These calculated values have been blurred a little, so none is exact.

Approximate r²SCAN+rVV10 with HSE06 band edges puts the valence-band edge of the film above that of the substrate for I4/mmm Sr2ZnN2(110) on P63/mmc InSe(0001) at about 1.16 eV.
Density functional theory with approximate r²SCAN+rVV10 with HSE06 band edges puts the valence-band edge of the film above that of the substrate for Ag2O3(010) deposited on CaMoO4(001) at 1.29 eV.
Q: What is the approximate r²SCAN+rVV10 with HSE06 band edges valence-band edge of the film above that of the substrate for CaSO4(001) deposited on AlP(110)? A: about -3.16 eV.
For the valence-band edge of the film above that of the substrate for CaI2(0001) deposited on InGaP2(100) [zincblende (110)], the approximate r²SCAN+rVV10 with HSE06 band edges value is -1.71 eV.
If approximate r²SCAN+rVV10 with HSE06 band edges is used for Amm2 BaTiO3(100) on Fd-3m ZnGa2O4(100), the resulting valence-band edge of the film above that of the substrate is 1.64 eV.
The approximate r²SCAN+rVV10 with HSE06 band edges value of the valence-band edge of the film above that of the substrate for LaSF(001) deposited on Ba3P2O8(0001) is -0.9 eV.
For a system consisting of P63/mmc WS2(0001) on P42/nmc ZrO2(101), the approximate r²SCAN+rVV10 with HSE06 band edges valence-band edge of the film above that of the substrate is 2.4 eV.
Here the valence-band edge of the film above that of the substrate for Pmn21 AgCu2PS4(010) on P-4m2 CdZnTe2(100) [zincblende (110)] is given by approximate r²SCAN+rVV10 with HSE06 band edges as -0.79 eV.
In the case of LiO(11-20) deposited on K3AuO(110), the valence-band edge of the film above that of the substrate from approximate r²SCAN+rVV10 with HSE06 band edges is about -0.82 eV.
